Estimated by a model fitted to DFT

- diamond cubic elemental silicon [Fd-3m, no. 227], indium at a substitutional site neighboring silver at a substitutional site (InSi–AgSi): surrogate DFT-HSE06 binding energy of the complex for Fermi level at the conduction band minimum (isolated defects minus complex) 0.49 eV
- hexagonal boron nitride, chromium in an interstitial position neighboring a phosphorus-for-boron substitution (Cr_i–P_B): surrogate DFT-HSE06 binding energy of the complex for P_B[−] + Cr_i[0] -> (P_B–Cr_i)[−] (isolated defects minus complex) 3.54 eV
- m-zirconium oxide, nitrogen in an interstitial position neighboring carbon in an interstitial position (N_i–C_i): ML-estimated DFT-HSE06 binding energy of the complex for C_i[4+] + N_i[−] -> (C_i–N_i)[3+] (isolated defects minus complex) 2.41 eV
- zinc-blende indium(III) phosphide, potassium in an interstitial position neighboring a molybdenum-for-indium substitution (K_i–Mo_In): estimated DFT-HSE06 binding energy of the complex for Mo_In[+] + K_i[+] -> (Mo_In–K_i)[2+] (isolated defects minus complex) -0.1 eV
- diamond-cubic carbon [Fd-3m, no. 227], As_i migration, q=+1: ML-predicted DFT-r2SCAN migration barrier 4.57 eV
- wurtzite zinc(II) oxide [P63mc, no. 186], Ni_i migration, q=0: surrogate DFT-r2SCAN migration barrier 0.68 eV
- zinc-blende ZnTe [F-43m, no. 216], Sc_i migration, q=+3: ML-predicted DFT-HSE06 migration barrier 1.31 eV
- LaAlO3 [R-3c], Pd migration by the interstitial mechanism, rhombohedral, charge 0: estimated DFT-r2SCAN migration barrier 0.9 eV